| Formula | Space group | Case | Method | Remark | Result |
|---|---|---|---|---|---|
| Co(0001) on WO2(111) (tugarinovite structure) | - | - | ML-r²SCAN+rVV10 | this method failed a lab check | ideal work of separation 2.14 J/m² |
| ScIn3/3C-SiC(100) contact | - | - | ML-r2SCAN | - | γ_int 1.69 J/m² |
| NbFeO4 | C2/m, #12 | O vacancy diffusion, ion charge: -2, path: the easiest | ML-r²SCAN on a learned potential's paths | - | migration energy 0.74 eV |
| cubic CsBr(110) deposited on NaSbTe2(0001) [R-3m] | - | - | ML-r²SCAN+rVV10 | this method failed a lab check | ideal work of separation 0.33 J/m² |
| ZnS1−xTex (x = 0.3125)/AlAs1−xPx (x = 0.375) interface, pseudomorphic on ZnS0.125Se0.875(001) | - | - | ML-HSE06 + spin-orbit coupling | this method failed a lab check | valence-band offset (ZnS0.6875Te0.3125 minus AlAs0.625P0.375) 0.07 eV |
| Be4B6O12S | P63mc, #186 | - | ML-r2SCAN | - | shear modulus μ 142 GPa |
| Fddd RuAl2(111) on F-43m AlAs(100) | - | - | ML-r²SCAN+rVV10 with HSE06 band edges | - | valence-band offset (RuAl2 minus AlAs) 1.30 eV |
| GaLaO3 | Pnma, #62 | La-site Zr, Δμ at the growth limit of lowest defect ΔHf | ML-r²SCAN with HSE06 band edges | further charges may be stable | ΔHf (EF = E_VBM + Eg/2) 1.06 eV |
| SnCu6Ge3O14 | Cmc21, #36 | - | ML-r²SCANh | - | ion-clamped dielectric constant 3.76 |
| ZnxCd1−xSe (x = 0.5)/InxGa1−xAs (x = 0.25) interface, pseudomorphic on InP(001) | - | - | ML-HSE06 + spin-orbit coupling | this method failed a lab check | valence-band offset (Zn0.5Cd0.5Se minus In0.25Ga0.75As) -0.92 eV |
| amorphous Si73Al27 oxynitride with 11% N | - | - | ML-r2SCAN | a learned potential made the glass | static k value 5.11 |
| CaSnV2O8 | C2/m, #12 | - | ML-r2SCAN | - | electron band mass 2.65 m_0 |